A fitted model's guesses for real and hypothetical materials (not simulated directly):

V on a c-BN(001) substrate was studied in ML-r2SCAN with HSE06 band edges (remark: this method failed a lab check), where its electron injection barrier equals 3.02 eV.

Ru6Fe2Nb in Pm, no. 6 was studied in ML-r2SCAN, where its plasma frequency equals 2.94 eV.

Within ML-r2SCAN+rVV10, body-centered cubic W(110) with a cubic MnO(100) overlayer, fit 2 (remark: this method failed a lab check) is found to have a work of separation W_sep of 2.38 J/m².

FeAlSrBaO5 in Cmc21, no. 36 was studied in ML-r2SCAN+U, where its mh* equals 4.7 mₑ.

amorphous Si9Te91 was studied in ML-r2SCAN+rVV10 (remark: a learned potential made the glass), where its formation energy equals 0.10 eV/atom.

Within ML-PBEsol, a (10-12)-oriented surface of In2C in P63/mmc, no. 194 is found to have an electron work function of 3.97 eV.

Within ML-r2SCAN, Ag8V7PO24 in P21, no. 4 is found to have an average LTC at 300 K excluding isotope scattering, from r2SCAN Boltzmann transport calculations of 0.62 W/mK.

Within ML-HSE06 + SOC, the junction between In0.25Al0.5625Ga0.1875As and In0.1875Al0.8125As0.4375P0.5625, coherently strained to (110)-oriented Ge (remark: this method failed a lab check) is found to have a valence band discontinuity ΔEv (positive if higher in the first layer) of 0.51 eV.

Within ML-HSE06 on a learned potential's paths, Nb vacancy (v_Nb) diffusion in NaBa6NbB6O18 in R-3, no. 148 (ion charge: 3, path: the easiest) is found to have an Em of 2.45 eV.

Ba2HBr2F in P4/nmm, no. 129 was studied in ML-r2SCAN (remark: without LO-TO splitting), where its highest-frequency Γ mode without LO–TO splitting equals 812 cm⁻¹.

Within ML-HSE06, amorphous Ge7As4Te77Se12 (remark: a learned potential made the glass) is found to have a predicted Eg (without band tails) of 1.27 eV.

The (10-15) surface of CsBa2Au2Bi in P-3m1 was studied in ML-r2SCAN+rVV10, where its electron work function equals 2.45 eV.

Within ML-r2SCAN+rVV10, bilayer VOCl (remark: this method failed a lab check) is found to have an ideal work of separation of 0.238 J/m².

CsRbMgH4 in Cmcm was studied in ML-r2SCAN, where its mh* equals 1.38 mₑ.

Within ML-PBEsol, UAg2K2S4 in P-1, no. 2 is found to have a shear modulus of 16.8 GPa.

HfMgSr2S5 in Cmc21, no. 36 was studied in ML-r2SCAN, where its mh* equals 1.32 mₑ.

Ni3Sb on a ZnO(0001) substrate was studied in ML-r2SCAN with HSE06 band edges (remark: this method failed a lab check), where its electron injection barrier equals -0.19 eV.

the TaSe2–ML ZrNCl interface was studied in ML-r2SCAN+rVV10, where its unrelaxed W_sep equals 0.23 J/m².

Within ML-r2SCAN+rVV10 with HSE06 band edges, Al at the Ge position (Al_Ge) in BaGeSnS4 in P21/m, no. 11 (in the growth environment that most promotes this defect) (remark: further charges may be stable) is found to have a ΔHf (EF = E_VBM + Eg/2) of 0.12 eV.

orthorhombic Pd2B(010) with a cubic CoSi2(110) overlayer was studied in ML-r2SCAN+rVV10 (remark: this method failed a lab check), where its work of separation W_sep equals 2.84 J/m².

Pd on a CdSe(10-10) substrate was studied in ML-r2SCAN, where its energy per unit interface area equals 0.49 J/m².

Within an ML model of the study of a defect (r2SCAN+rVV10, against HSE06's band edges), interstitial P in Ga2Ge2Te in I41/amd (remark: further charges may be stable) is found to have a ΔHf of the defect at EF = E_VBM + Eg/2 in its most favorable growth limit of 2.76 eV.

ZnAg2Sr2 in C2/m, no. 12 was studied in ML-r2SCAN, where its plasma frequency equals 3.38 eV.

PtNi13Cu3Zn2Y3 in P-3m1, no. 164 was studied in ML-r2SCAN, where its K0 equals 158 GPa.